Surrogate-model predictions for real and hypothetical materials (not simulated directly)

When Ca6OsPd2 in P-62m is calculated with ML-r2SCAN+rVV10, the volume-specific absorption cross-section σ_abs/V of a small sphere in H₂O (700–1350 nm) is 5.93 μm²/μm³.
We ran ML-r2SCAN on BaIrLaSr2 in P4/mmm and found that its volume-specific absorption cross-section σ_abs/V of a small sphere in H₂O (700–1350 nm) is 8.6 μm²/μm³.
We ran ML-r2SCAN+rVV10 on ordered YSb0.25As0.75 in Amm2 and found that its volume-specific absorption cross-section σ_abs/V of a small sphere in H₂O (700–1350 nm) is 4.14 μm²/μm³.
When V3Pd12Al in P4/mmm is calculated with ML-r2SCAN, the volume-specific absorption cross-section σ_abs/V of a small sphere in H₂O (700–1350 nm) is 3.20 μm²/μm³.
When Ge2LaNbRu in I-4m2 is calculated with ML-r2SCAN, the volume-specific absorption cross-section σ_abs/V of a small sphere in H₂O (700–1350 nm) is 5.08 μm²/μm³.
We ran ML-r2SCAN on Ga3Ir2Ru4ScTi2 in P4/mmm and found that its volume-specific absorption cross-section σ_abs/V of a small sphere in H₂O (700–1350 nm) is 2.83 μm²/μm³.
When BaGe3Mg3 in P63/m is calculated with ML-r2SCAN, the volume-specific absorption cross-section σ_abs/V of a small sphere in H₂O (700–1350 nm) is 3.84 μm²/μm³.
When Pt3Sn4U3 in I-43d is calculated with ML-r2SCAN, the volume-specific absorption cross-section σ_abs/V of a small sphere in H₂O (700–1350 nm) is 5.10 μm²/μm³.
When WHf in P4/nmm is calculated with ML-r2SCAN, the volume-specific absorption cross-section σ_abs/V of a small sphere in H₂O (700–1350 nm) is 5.27 μm²/μm³.
When ScFe2Hf4Al in R-3m is calculated with ML-r2SCAN, the volume-specific absorption cross-section σ_abs/V of a small sphere in H₂O (700–1350 nm) is 4.79 μm²/μm³.
We ran ML-r2SCAN on Ag3In5Y2 in Ibam and found that its volume-specific absorption cross-section σ_abs/V of a small sphere in H₂O (700–1350 nm) is 5.38 μm²/μm³.
When AmBi2Na3 in P-3m1 is calculated with ML-r2SCAN+rVV10, the volume-specific absorption cross-section σ_abs/V of a small sphere in H₂O (700–1350 nm) is 6.03 μm²/μm³.